Calculated results with some random noise added

{"formula": "monoclinic HfO2", "sg": "P21/c", "case": "Sr at a site normally held by Hf directly beside an extra F atom between lattice sites", "xc": "approximate HSE06", "remark": "Sr_Hf–F_i(-1) can rearrange into a lower defect; the host may rearrange around Sr_Hf–F_i(-1); Sr_Hf–F_i can rearrange into a lower defect; the host may rearrange around Sr_Hf(0); F_i can rearrange into a lower defect", "fixed-charge binding energy for Sr_Hf(0) + F_i(-1) → Sr_Hf–F_i(-1) [eV]": 1.93}
{"formula": "monoclinic ZrO2", "case": "niobium on the zirconium site next to a vacant zirconium site", "xc": "approximate HSE06", "remark": "v_Zr can rearrange into a lower defect", "binding energy of the complex formed via Nb_Zr(0) + v_Zr(-4) → Nb_Zr–v_Zr(-4) [eV]": 0.39}
{"formula": "4H-SiC", "sg": "P63mc", "case": "vacant silicon site beside phosphorus replacing a silicon atom", "xc": "approximate HSE06", "remark": "P_Si–v_Si(+1) can rearrange into a lower defect; P_Si–v_Si can rearrange into a lower defect; v_Si can rearrange into a lower defect", "charge-conserving binding energy for P_Si(+1) + v_Si(0) → P_Si–v_Si(+1) [eV]": 0.17}
{"formula": "HfZrO4", "sg": "Pc", "case": "Sr-on-Hf substitution as a nearest neighbour of La substituting for Hf, an ordered alloy", "xc": "approximate HSE06", "remark": "the host may rearrange around La_Hf–Sr_Hf(+1)", "+1/0 charge-state transition energy above the VBM [eV]": 0.86}
{"formula": "wurtzite GaN", "case": "B_Ga-Fe_Ga complex", "xc": "approximate HSE06", "transition level above valence band (+1/0) [eV]": -0.32}
{"formula": "α-Al2O3", "sg": "R-3c", "case": "Mg_Al-Zr_Al pair", "xc": "approximate HSE06", "energy released by the reaction Mg_Al(-1) + Zr_Al(-1) → Mg_Al–Zr_Al(-2) [eV]": -0.44}
{"formula": "Ge", "case": "Ga_Ge with a neighbouring V_Ge, q = -2, diamond-cubic, unpaired electrons: 1", "xc": "approximate HSE06", "remark": "The final single points moved r2SCAN's barrier by -0.14 eV, so it depends on the k-points, or on which electronic state a run finds; At the lowest form or the saddle a carrier is only weakly bound, and spreads over much of the supercell; The program warned of excitonic_instability at the lowest form or on the highest hop, so an electronic state may not be the lowest", "long-range migration barrier (in all three dimensions) [eV]": 0.56}